Surrogate-model predictions

| crystal | functional | remark | result |
|---|---|---|---|
| P6/mmm SrPd5(11-21) on Pm-3m HfRu(110) | surrogate r2SCAN+rVV10 | - | work of separation per unit area 3.8 J/m^2 |
| orthorhombic TaVO$_5$(100) covered by tetragonal RbAgO(110) | surrogate r2SCAN+rVV10 | - | work of separation per unit area 0.4 J/m^2 |
| orthorhombic BaBr$_2$(001) covered by body-centered cubic Mo(110) | surrogate r2SCAN+rVV10 | this method failed a lab check: work of separation | work of separation per unit area 0.8 J/m^2 |
| NaCl-type NaI(100) covered by rhombohedral ScCl$_3$(0001) | surrogate r2SCAN+rVV10 | - | work of separation per unit area 0.2 J/m^2 |
| cubic ZnSe$_2$(100) covered by NaCl-type HgPo(100) | surrogate r2SCAN+rVV10 | this method failed a lab check: work of separation | work of separation per unit area 0.5 J/m^2 |
| PbFCl-type LaSF(101) covered by orthorhombic ScGe$_2$(010) | surrogate r2SCAN+rVV10 | this method failed a lab check: work of separation | work of separation per unit area 1.4 J/m^2 |
| cubic CdS(110) covered by orthorhombic Rh$_2$S$_3$(010) | surrogate r2SCAN+rVV10 | - | work of separation per unit area 0.9 J/m^2 |
| Pd(111) bonded to GeO$_2$(110) (rutile type) | surrogate r2SCAN+rVV10 | this method failed a lab check: a work of adhesion's change between two substrates | interface separation energy 1.1 J/m^2 |
| cubic Ba$_3$SnO(100) covered by hexagonal HfB$_2$(0001) | surrogate r2SCAN+rVV10 | - | work of separation per unit area 2.2 J/m^2 |
| rhombohedral TlSbTe$_2$(0001) covered by hexagonal MoSe$_2$(0001) | surrogate r2SCAN+rVV10 | - | work of separation per unit area 0.3 J/m^2 |
| hexagonal WN(10$\bar{1}$0) covered by monoclinic NbSb$_2$(001) | surrogate r2SCAN+rVV10 | - | work of separation per unit area 2.4 J/m^2 |
| anti-ThCr2Si2-type La$_2$BiO$_2$(101) covered by tetragonal Y$_2$BiO$_2$(001) | surrogate r2SCAN+rVV10 | - | work of separation per unit area 2 J/m^2 |
| Ir(111) on BeO(10−10) (wurtzite structure) | surrogate r2SCAN+rVV10 | this method failed a lab check: a work of adhesion's change between two substrates | interface separation energy 0.8 J/m^2 |
| CsCl-type TiRe(100) covered by cubic NiAl(110) | surrogate r2SCAN+rVV10 | - | work of separation per unit area 4.2 J/m^2 |
| Fm-3m YB12(110) on Pnma GaO2H(100) | surrogate r2SCAN+rVV10 | this method failed a lab check: work of separation | work of separation per unit area 2 J/m^2 |
| orthorhombic LiC(112) covered by tetragonal CuBSe$_2$(110) | surrogate r2SCAN+rVV10 | - | work of separation per unit area 0.8 J/m^2 |
| cubic ZrIr$_3$(111) covered by cubic RuAl(111) | surrogate r2SCAN+rVV10 | - | work of separation per unit area 4.5 J/m^2 |
| orthorhombic ZnAs(100) covered by bct In(001) | surrogate r2SCAN+rVV10 | this method failed a lab check: work of separation | work of separation per unit area 0.8 J/m^2 |
| Pnma Li3PO4(100) on I41/amd ZrSiO4(110) | surrogate r2SCAN+rVV10 | - | work of separation per unit area 0.5 J/m^2 |
| orthorhombic ZrPtGe(101) covered by cubic Fe(100) | surrogate r2SCAN+rVV10 | - | work of separation per unit area 3.8 J/m^2 |
| TiO$_2$(110) (P4$_2$/mnm) covered by monoclinic BaBiO$_3$(010) | surrogate r2SCAN+rVV10 | - | work of separation per unit area 1.1 J/m^2 |
| orthorhombic InS(010) covered by cubic Ca(111) | surrogate r2SCAN+rVV10 | this method failed a lab check: work of separation | work of separation per unit area 2.4 J/m^2 |
| face-centered cubic Pb(100) covered by orthorhombic HfSi$_2$(010) | surrogate r2SCAN+rVV10 | - | work of separation per unit area 2.1 J/m^2 |
| Bi(0001) bonded to C40-structured NbSi$_2$(0001) | surrogate r2SCAN+rVV10 | this method has passed no lab check, and failed one on pairs that react | interface separation energy 1.3 J/m^2 |